Q: What does ML-r2SCAN give for NaTlCaLu4O8 (space group P2/c)?
A: The predicted band gap is 2.89 eV.

Task: estimate the ML-r2SCAN result for Cu₂ZnSn₂S₅ (space group C222₁).
Answer: shear modulus 27.2 GPa

Task: estimate the ML model of the study of adsorption in HSE06+D4 (starting from r2SCAN+rVV10's structures) result for BeHgH₁₂C₈O₆(111̄) (space group P1).
Answer: adsorption energy of CO by HSE06+D4 -0.42 eV

Task: estimate the ML-r2SCAN result for La3Zr on amorphous HfO2 (remark: a learned potential made the glass; this method failed a lab check).
Answer: effective work function 3.30 eV

Task: estimate the ML-r2SCAN result for FeTi on top of a-Al₂O₃, interfacial oxygen 2 nm⁻² (remark: a learned potential made the glass).
Answer: unrelaxed work of separation 3.18 J/m²

Task: estimate the ML-r2SCAN result for LaInGa2Fe5Pd5 (space group Imm2).
Answer: shear modulus 40.6 GPa

Task: estimate the ML-r2SCAN+rVV10 result for InGaTe₂ (space group Pnma).
Answer: bulk modulus 23.6 GPa

Q: What does ML-r2SCAN give for PaPuS3 (space group Pnma)?
A: The bulk modulus is 82 GPa.

Task: estimate the ML-r2SCAN+rVV10 result for Fm-3m Au(100) on P21/c Ba2TiO4(001), fit 2 (remark: this method failed a lab check).
Answer: work of separation 0.66 J/m²

Task: estimate the ML-r2SCAN+rVV10 result for Sr₂BiGaSe₅ (space group Cmc2₁).
Answer: mean electron mass 0.28 electron masses

Task: estimate the ML-r2SCAN+rVV10 with HSE06 band edges result for a K(110)/Hf-terminated SrHfO₃(010) (orthorhombic perovskite structure) stack.
Answer: electron barrier 0.78 eV

Q: What does ML-r2SCAN with hybrid band edges give for the a-Y₀.₇Zr₀.₃O₁.₄₁N₀.₁₆/1L-MoS₂ insulator-semiconductor interface (remark: a learned potential made the glass; this method failed a lab check)?
A: The electron barrier is 3.04 eV.

Task: estimate the ML-r2SCAN result for Sc₂AlGaO₆ (space group Cm).
Answer: predicted band gap 4.36 eV

Q: What does ML-r2SCAN give for LaCa₂ (space group C2/m)?
A: The plasma frequency is 1.67 eV.

Task: estimate the ML-r2SCAN+rVV10 result for I41/amd In2S3(001) on I41/amd WB(001) (remark: this method failed a lab check).
Answer: work of separation 1.37 J/m²

Task: estimate the ML-r2SCAN+rVV10 result for Si₂₁.₅Ta₁₀.₁O₆₈.₄ glass (remark: a learned potential made the glass).
Answer: Young's modulus 69 GPa